## HgSe/In0.625Al0.375As0.5625P0.4375 on InP(001)
ML-HSE06 + spin-orbit coupling results
predicted band gap Eg of In0.625Al0.375As0.5625P0.4375: 1.5 eV

## Zn0.3125Cd0.6875Se/Al0.9375Ga0.0625As on Zn0.25Cd0.75Se(001)
ML-HSE06 + spin-orbit coupling results
predicted band gap Eg of Al0.9375Ga0.0625As: 1.5 eV

## In0.1875Ga0.8125N/Al0.6875Ga0.3125N on GaN(0001)
ML-HSE06 + spin-orbit coupling results
predicted band gap Eg of Al0.6875Ga0.3125N: 4.4 eV

## ZnCdSe (Zn content 37.5%)/HgMgSe (Hg content 25%) heterostructure grown on InP(001)
ML-HSE06 + spin-orbit coupling results
predicted band gap Eg of Hg0.25Mg0.75Se: 2.1 eV

## MgTe/Zn0.0625Cd0.5625Mg0.375Te heterostructure grown on MgTe(110)
ML-HSE06 + spin-orbit coupling results
predicted band gap Eg of Zn0.0625Cd0.5625Mg0.375Te: 1.9 eV

## In0.6875Ga0.3125As0.5P0.5/InAlAs (In content 68.75%) heterostructure grown on InP(001)
ML-HSE06 + spin-orbit coupling results
predicted band gap Eg of In0.6875Al0.3125As: 1.0 eV

## In0.5625Ga0.4375As0.3125P0.6875/InAlP (In content 81.25%) heterostructure grown on GaAs(001)
ML-HSE06 + spin-orbit coupling results
predicted band gap Eg of In0.8125Al0.1875P: 1.9 eV

## CdMgS (Cd content 6.25%)/In0.0625Al0.1875Ga0.75As0.75P0.25 heterostructure grown on AlAs(001)
ML-HSE06 + spin-orbit coupling results
predicted band gap Eg of In0.0625Al0.1875Ga0.75As0.75P0.25: 1.7 eV

## AlGaAs (Al content 25%)/MgS heterostructure grown on Si(001)
ML-HSE06 + spin-orbit coupling results
predicted band gap Eg of MgS: 4.0 eV

## In0.8125Ga0.1875P/In0.5625Ga0.4375As0.9375Sb0.0625 on In0.75Al0.25As(001)
ML-HSE06 + spin-orbit coupling results
predicted band gap Eg of In0.5625Ga0.4375As0.9375Sb0.0625: 0.40 eV

## In0.6875Al0.3125P/MgS0.1875Se0.3125Te0.5 on In0.1875Ga0.8125Sb(001)
ML-HSE06 + spin-orbit coupling results
predicted band gap Eg of MgS0.1875Se0.3125Te0.5: 2.7 eV

## GaAsP (P content 75%)/Al0.375Ga0.625As0.1875P0.8125 heterostructure grown on GaAs(001)
ML-HSE06 + spin-orbit coupling results
predicted band gap Eg of Al0.375Ga0.625As0.1875P0.8125: 1.8 eV

## SiGe (Ge content 71.875%)/SiGe (Ge content 21.875%) heterostructure grown on GaAs(110)
ML-HSE06 + spin-orbit coupling results
predicted band gap Eg of Si0.78125Ge0.21875: 0.9 eV

## AlAsSb (Sb content 75%)/In0.4375Al0.1875Ga0.375As heterostructure grown on InP(001)
ML-HSE06 + spin-orbit coupling results
predicted band gap Eg of In0.4375Al0.1875Ga0.375As: 0.9 eV

## Zn0.8125Cd0.1875Te/InP on InP(001)
ML-HSE06 + spin-orbit coupling results
predicted band gap Eg of InP: 1.4 eV

## ZnSSe (Se content 56.25%)/Hg0.5Zn0.375Mg0.125S heterostructure grown on GaAs(001)
ML-HSE06 + spin-orbit coupling results
predicted band gap Eg of Hg0.5Zn0.375Mg0.125S: 1.7 eV

## ZnSTe (Te content 31.25%)/Ge heterostructure grown on Si0.03Ge0.97(001)
ML-HSE06 + spin-orbit coupling results
predicted band gap Eg of Ge: 0.7 eV

## Si0.875Ge0.0625Sn0.0625/SiGe (Ge content 3.125%) heterostructure grown on Si0.6875Ge0.3125(001)
ML-HSE06 + spin-orbit coupling results
predicted band gap Eg of Si0.96875Ge0.03125: 0.9 eV

## InGaAs (In content 62.5%)/In0.5Al0.5As0.75P0.25 heterostructure grown on InP(110)
ML-HSE06 + spin-orbit coupling results
predicted band gap Eg of In0.5Al0.5As0.75P0.25: 1.5 eV

## Al0.1875Ga0.8125Sb/Hg0.4375Mg0.5625Se on GaSb(110)
ML-HSE06 + spin-orbit coupling results
predicted band gap Eg of Hg0.4375Mg0.5625Se: 1.5 eV

## AlPSb (Sb content 37.5%)/Al0.1875Ga0.8125As0.75P0.25 heterostructure grown on Ge(110)
ML-HSE06 + spin-orbit coupling results
predicted band gap Eg of Al0.1875Ga0.8125As0.75P0.25: 1.7 eV

## In0.4375Al0.125Ga0.4375P/In0.0625Al0.1875Ga0.75As0.625P0.375 heterostructure grown on Al0.6875Ga0.3125As0.625Sb0.375(001)
ML-HSE06 + spin-orbit coupling results
predicted band gap Eg of In0.0625Al0.1875Ga0.75As0.625P0.375: 1.2 eV

## GaAs/In0.9375Al0.0625As0.4375Sb0.5625 heterostructure grown on GaSb(110)
ML-HSE06 + spin-orbit coupling results
predicted band gap Eg of In0.9375Al0.0625As0.4375Sb0.5625: 0.17 eV

## Hg0.125Cd0.125Mg0.75Te/HgMgTe (Hg content 31.25%) heterostructure grown on CdTe(001)
ML-HSE06 + spin-orbit coupling results
predicted band gap Eg of Hg0.3125Mg0.6875Te: 1.6 eV

## InAsP (P content 81.25%)/In0.6875Al0.125Ga0.1875As0.1875P0.8125 heterostructure grown on In0.75Al0.25As(001)
ML-HSE06 + spin-orbit coupling results
predicted band gap Eg of In0.6875Al0.125Ga0.1875As0.1875P0.8125: 1.2 eV

## Si0.71875Ge0.25Sn0.03125/SiSn (Sn content 6.25%) heterostructure grown on Ge(110)
ML-HSE06 + spin-orbit coupling results
predicted band gap Eg of Si0.9375Sn0.0625: 0.8 eV

## In0.4375Al0.375Ga0.1875As/In0.125Ga0.875P on GaAs(001)
ML-HSE06 + spin-orbit coupling results
predicted band gap Eg of In0.125Ga0.875P: 1.8 eV

## GaAsSb (Sb content 6.25%)/ZnSTe (Te content 50%) heterostructure grown on Ge(110)
ML-HSE06 + spin-orbit coupling results
predicted band gap Eg of ZnS0.5Te0.5: 2.2 eV

## In0.1875Ga0.8125As0.625Sb0.375/InGaP (In content 43.75%) heterostructure grown on InP(001)
ML-HSE06 + spin-orbit coupling results
predicted band gap Eg of In0.4375Ga0.5625P: 1.3 eV

## AlGaAs (Al content 50%)/GaSb heterostructure grown on GaAs(001)
ML-HSE06 + spin-orbit coupling results
predicted band gap Eg of GaSb: 0.53 eV

## AlPSb (Sb content 62.5%)/InAlAs (In content 12.5%) heterostructure grown on InP(001)
ML-HSE06 + spin-orbit coupling results
predicted band gap Eg of In0.125Al0.875As: 1.7 eV

## GaSb/In0.9375Ga0.0625As0.3125P0.6875 heterostructure grown on In0.375Al0.625As(001)
ML-HSE06 + spin-orbit coupling results
predicted band gap Eg of In0.9375Ga0.0625As0.3125P0.6875: 1.0 eV